Estimated by a model fitted to DFT

estimated HSE06 run on monoclinic HfO2 in P21/c, Y on Hf's site next to interstitial Ni (remark: shallow levels aren't counted) finished: transition level above valence band (-1/-2) = 5.51 eV